niobium tungsten fluoride NbWF₅ (C2/c, no. 15) by ML-r2SCAN+U shifted to the HSE06 gap → direct absorption edge (α = 10 μm⁻¹) 3.26 eV
Cs1 O7 S2 Y1 (R3̄m, no. 166) by ML-r2SCAN shifted to the HSE06 gap → direct absorption edge (α = 10 μm⁻¹) 7.06 eV
ZnSnO3 (Imma) by ML-r2SCAN shifted to the HSE06 gap → direct absorption edge (α = 10 μm⁻¹) 4.54 eV
thallium chloride TlCl₅ (Cm, no. 8) by ML-r2SCAN+rVV10 shifted to the HSE06 gap → direct absorption edge (α = 10 μm⁻¹) 3.75 eV
Na1 O12 P3 Zr2 (P2₁/c, no. 14) by ML-r2SCAN shifted to the HSE06 gap → direct absorption edge (α = 10 μm⁻¹) 6.79 eV
(H3O)Na(HSO4)2 (P21/c) by ML-r2SCAN+rVV10 shifted to the HSE06 gap → direct absorption edge (α = 10 μm⁻¹) 9.67 eV
Bi1 Cs5 Fe3 O12 Y3 (P2₁/c, no. 14) by ML-r2SCAN+U shifted to the HSE06 gap → direct absorption edge (α = 10 μm⁻¹) 3.28 eV
NaO2 (Pbca) by ML-r2SCAN shifted to the HSE06 gap → direct absorption edge (α = 10 μm⁻¹) 2.39 eV
potassium europium lanthanum hydride KEuLaH₆ (F4̄3m, no. 216) by ML-r2SCAN shifted to the HSE06 gap → direct absorption edge (α = 10 μm⁻¹) 1.92 eV
Ca1 K2 Mo2 O8 (R3̄m, no. 166) by ML-r2SCAN shifted to the HSE06 gap → direct absorption edge (α = 10 μm⁻¹) 6.01 eV
calcium lanthanum lithium selenide CaLaLiSe₃ (P2₁/m, no. 11) by ML-r2SCAN+rVV10 shifted to the HSE06 gap → direct absorption edge (α = 10 μm⁻¹) 3.44 eV
As1 Ga2 O4 (P2₁/m, no. 11) by ML-r2SCAN shifted to the HSE06 gap → direct absorption edge (α = 10 μm⁻¹) 3.93 eV